{"compound": "Ga0.8125In0.1875As–GaP0.3125As0.6875 heterointerface, (110) orientation, at the in-plane lattice constant of GaAs", "method": "ML-HSE06+SOC", "remark": "this method failed a lab check", "valence band offset Ev(In0.1875Ga0.8125As) − Ev(GaAs0.6875P0.3125) [eV]": 0.20}
{"compound": "W on a GaP(001) substrate", "method": "ML-r2SCAN meta-GGA", "interface energy per unit area [J m-2]": 1.75}
{"compound": "ScTiPdPt", "space_group": "Pmm2", "method": "ML-r2SCAN meta-GGA", "bare plasma frequency ωpl [eV]": 3.77}
{"compound": "Ta2Se", "space_group": "P-3m1", "system": "(01-11) surface", "method": "ML-r2SCAN meta-GGA", "vacuum work function [eV]": 3.75}